A fitted model's guesses for materials that may not exist (not simulated directly)

ML-r2SCAN meta-GGA run on La3Au4Sn4 (space group Immm) finished: bare plasma frequency ω_pl = 2.7 eV
ML-r2SCAN meta-GGA run on Ca₂MgNb₂Tl₂Te₇ (space group Imm2) finished: effective mass of electrons = 0.9 m_e